{"compound": "Fm-3m SrO(100) on I41/amd TiO2(101)", "method": "ML-r2SCAN+rVV10", "remark": "this method failed a lab check", "work of separation [J/m²]": 0.72}